Estimated by a model fitted to DFT

Calculations on a NaCl (100)/CaMg2Sb2 (0001) junction with ML-r²SCAN+rVV10 yield a work of interfacial separation of 0.5 J m⁻².
With ML-r²SCAN+rVV10, we obtain for a Nb (111)/V3S (110) junction a work of interfacial separation of 3.8 J m⁻².